Compound & Method & Smallest cross-interface atomic separation [Å] \\
\hline
Ti$_2$AlN(10$\bar{1}$0) (P6$_3$/mmc)/GeO$_2$(110) (P4$_2$/mnm) interface & ML-r²SCAN+rVV10 & 1.89 \\
Cmcm La3TaO7(110) on Fm-3m LiBr(100) & ML-r²SCAN+rVV10 & 1.82 \\
AgI(110) (F$\bar{4}$3m)/Y$_2$O$_3$(110) (Ia$\bar{3}$) interface & ML-r²SCAN+rVV10 & 2.16 \\
ScGe$_2$(010) (Cmcm)/Co(0001) (P6$_3$/mmc) interface & ML-r²SCAN+rVV10 & 2.36 \\
PdTe$_2$(0001) (P$\bar{3}$m1)/TbHg(111) (Pm$\bar{3}$m) interface & ML-r²SCAN+rVV10 & 2.88 \\
MgSe(100) (Fm$\bar{3}$m)/LiC(101) (Immm) interface & ML-r²SCAN+rVV10 & 2.27 \\
YSi$_2$(103) (I4$_1$/amd)/ZrTe$_2$(0001) (P$\bar{3}$m1) interface & ML-r²SCAN+rVV10 & 3.00 \\
Zr$_2$InN(0001) (P6$_3$/mmc)/PtCoO$_2$(0001) (R$\bar{3}$m) interface & ML-r²SCAN+rVV10 & 2.49 \\